{"compound": "La3CoC4", "space_group": "C2/m", "method": "ML-r²SCAN", "smallest intraband plasma frequency [eV]": 1.57}
{"compound": "Sr2Rh4TeGa3", "space_group": "#115", "method": "ML-r²SCAN", "smallest intraband plasma frequency [eV]": 2.32}
{"compound": "Au3AgSc2", "space_group": "#99", "method": "ML-r²SCAN", "smallest intraband plasma frequency [eV]": 3.65}
{"compound": "Ru15Ga36In24Al5", "space_group": "#164", "method": "ML-r²SCAN", "smallest intraband plasma frequency [eV]": 2.06}
{"compound": "Pd6La2BSb", "space_group": "#166", "method": "ML-r²SCAN", "smallest intraband plasma frequency [eV]": 2.16}
{"compound": "Pt3As2", "space_group": "#164", "method": "ML-r²SCAN", "smallest intraband plasma frequency [eV]": 4.99}
{"compound": "ScZn3In4", "space_group": "I-4m2", "method": "ML-r²SCAN", "smallest intraband plasma frequency [eV]": 4.69}
{"compound": "SnAgCe", "space_group": "#194", "method": "ML-r²SCAN", "smallest intraband plasma frequency [eV]": 0.72}
{"compound": "Ag5Pd2Y", "space_group": "#139", "method": "ML-r²SCAN", "smallest intraband plasma frequency [eV]": 4.17}
{"compound": "RuAg2Ga6Al3Sc6", "space_group": "#148", "method": "ML-r²SCAN", "smallest intraband plasma frequency [eV]": 2.41}
{"compound": "Bi2RhZr6", "space_group": "#164", "method": "ML-r2SCAN+rVV10", "smallest intraband plasma frequency [eV]": 2.08}
{"compound": "BiLa3N", "space_group": "#63", "method": "ML-r2SCAN+rVV10", "smallest intraband plasma frequency [eV]": 1.74}